Estimated by a model fitted to DFT

formula, method, ideal work of separation [J/m²]
CuPN₂(100) [I4̄2d] with a C(111) [Fd3̄m] overlayer, ML-predicted r2SCAN+rVV10, 3.85